Estimates, from a fitted model

# ML-estimated E_g [electron volts]; ML-estimated Debye temperature [kelvins]; ML-estimated melting temperature [kelvins]
AgZnAs 0.43 230 1017
Cs2.25Rb0.75Ho2Br9 4.9 127 1006
Cu1.728Au0.192O0.78N0.3 1.8 227 1145
Rb0.25K0.75CoO3 1.3 286 841
Fe1.51V0.49O3 (R-3c, No. 167) 1.3 517 1684
LiLa2NbO6 4.0 396 2043
La7VSe8O4 1.2 243 1776
RbY2PS7 3.0 260 1284